Surrogate-model predictions

YOF (R-3m), interstitial antimony diffusion, rhombohedral, charge +1
functional: surrogate r2SCAN
migration barrier: 1.5 eV

BAs (F-43m), Hf migration by the interstitial mechanism, zinc-blende, charge +4
functional: surrogate r2SCAN
kinetic barrier to long-range diffusion: 2.75 eV

HfO2 (P21/c), W_i, q = 0, monoclinic
functional: ML-predicted r2SCAN
hopping barrier for long-range diffusion: 2.89 eV

ZrSiO4, Hf_i in the +4 charge state, zircon-type
functional: ML-predicted r2SCAN
kinetic barrier to long-range diffusion: 1.07 eV

SiC, In_C + V_C complex in the -2 charge state, 3C
functional: surrogate HSE06
migration barrier: 4.85 eV

ZrO2 (P42/nmc), interstitial Ta diffusion, tetragonal, charge +4
functional: estimated r2SCAN
diffusion barrier: 2.13 eV

GaAs (F-43m), mobile interstitial Ag with charge +2, zinc-blende
functional: ML-estimated HSE06
migration enthalpy: 0.48 eV

CdTe (F-43m), Cd-site Sr with an adjacent Cd vacancy in charge state -2, zinc-blende
functional: surrogate r2SCAN
migration barrier: 1.48 eV

ZnTe (F-43m), interstitial Mn atoms carrying total charge +2, zinc-blende
functional: ML-predicted r2SCAN
kinetic barrier to long-range diffusion: 0.59 eV

GaP (F-43m), interstitial Ta atoms carrying total charge +2, zinc-blende
functional: estimated r2SCAN
migration barrier: 1.69 eV

bixbyite Y2O3, +3 state of B interstitial
functional: surrogate r2SCAN
long-range migration barrier: 2.06 eV

Nb (Im-3m), As_Nb with a neighbouring V_Nb, bcc
functional: ML-estimated r2SCAN
migration barrier: 1.1 eV

Ga2O3 (C2/m), migration of interstitial Sc, β-phase, charge +3
functional: surrogate HSE06
rate-limiting migration barrier: 0.87 eV

SiO2 (P3221), migration of interstitial aluminum, α-quartz, charge 0
functional: ML-estimated r2SCAN
hopping barrier for long-range diffusion: 0.92 eV

Ge (Fd-3m), +1 state of the interstitial Hf atom, diamond-cubic
functional: ML-r2SCAN
migration barrier: 1.84 eV

wurtzite aluminum nitride (P6$_3$mc), diffusion of interstitial vanadium, net charge 0
functional: ML-r2SCAN
migration barrier: 1.95 eV